Estimates for ideal, clean interfaces

When Ag(100)/perovskite CaSnO3(010) is calculated with ML-predicted r2SCAN+rVV10 (remark: this method failed a lab check: work of separation), the work of separation is 1.26 J/m².
When In2O3(11−20) (corundum type) covered by CuPd(110) is calculated with ML-predicted r2SCAN+rVV10 (remark: this method failed a lab check: a work of adhesion's change between two substrates), the work of separation is 1.51 J/m².
When RuB2(001)/Ca4As2O(001) is calculated with ML-predicted r2SCAN+rVV10 (remark: this method failed a lab check: work of separation), the work of separation is 2.68 J/m².
We ran ML-predicted r2SCAN+rVV10 on ZrSiSe(001)/ZnSiN2(100) (remark: this method failed a lab check: work of separation) and found that its work of separation is 0.54 J/m².
When AlAs(110)/GaP(100) is calculated with ML-predicted r2SCAN+rVV10, the work of separation is 1.11 J/m².
When rhombohedral GeTe(11-20)/ScN(100) is calculated with ML-predicted r2SCAN+rVV10, the work of separation is 0.58 J/m².
When YB2(11-20)/Ba2Nb5O9(001) is calculated with ML-predicted r2SCAN+rVV10, the work of separation is 1.84 J/m².
We ran ML-predicted r2SCAN+rVV10 on LaRu2(111)/CdTe(111)B (remark: this method failed a lab check: work of separation) and found that its work of separation is 2 J/m².
When P63/mmc Ru(10-10) on I-4 Zr3Te(110) is calculated with ML-predicted r2SCAN+rVV10, the work of separation is 5.2 J/m².
We ran ML-predicted r2SCAN+rVV10 on InAs(110)/AgInSe2(103) and found that its work of separation is 0.75 J/m².
We ran ML-predicted r2SCAN+rVV10 on Zn2SnO4(010) [spinel (110)]/CaCl2(010) and found that its work of separation is 1.04 J/m².
We ran ML-predicted r2SCAN+rVV10 on Al(100)/Pd13Te3(100) and found that its work of separation is 3.92 J/m².